Estimates only: a machine-learned model predicted what each named method would give, and no value below is a calculation or measurement. Some random noise has been added.

Checked the ML-predicted r2SCAN best-site segregation energy for a single Pd interstitial at the Si(111) face beneath a layer of CoSi2 (fluorite type) (remark: an idealized interface) and got -0.9 eV.
With ML-predicted r2SCAN, the interfacial segregation energy for an extra Pd atom between lattice sites sitting between the amorphous Ti0.6Zn0.4O1.6 film and the SiGe(001) surface (remark: an idealized interface; a learned potential made the glass) is about -0.9 eV.
For a pair of adjacent defects in Ga2O3 (C2/m) comprising Mo occupying one Ga site and a single As atom replacing Ga, the pair dissociation energy (energy needed to split the neutral pair into isolated neutral defects) expected from ML-predicted HSE06 is 0.4 eV.
The value we adopt for the ML-predicted HSE06 neutral-interstitial binding energy of silicon containing the Zn_i defect attached to a vacancy decorated with four Sb on adjacent substitutional sites is 2.87 eV.
Going by ML-predicted HSE06, the binding energy for an extra Sc atom between lattice sites as a nearest neighbour of Li occupying one Si site in SiGe, ordered as zinc blende (the real alloy is random) (remark: all defects neutral) should be 3.2 eV.
Note on SrTiO3 (I4/mcm) containing F at an interstitial site and the Ru-on-Sr substitution as nearest neighbours: defect-pair binding energy (all species neutral, positive for attraction) with ML-predicted HSE06 is about 4.2 eV.
Result for Hf on Si(110) with Pt at an interstitial site at the interface (remark: an idealized interface), ML-predicted r2SCAN level, energy of segregation (dopant at the optimal interface site minus dopant in the semiconductor): -3.3 eV.
With exchange and correlation described by ML-predicted HSE06, the binding energy for the O-on-S substitution and O at an interstitial site side by side in bulk 2H-MoS2 (remark: all defects neutral) is about 0.1 eV.
Within the ML-predicted HSE06 approximation, the binding energy (separated minus paired, all defects neutral) for the Mo_i defect and Be substituting for C side by side in diamond takes the value 8.24 eV.
Method: ML-predicted r2SCAN; property: segregation energy (final minus initial energy as the dopant leaves the semiconductor interior for the best interface site); structure: Ag on Ge(001) with N occupying one Ge site at the interface (remark: an idealized interface); value: about -1.0 eV.
The ML-predicted HSE06 functional places the binding energy (separated minus paired, all defects neutral) for Sb substituting for As paired with an interstitial Sc atom at nearest-neighbour distance in zinc-blende BAs at 0.73 eV.
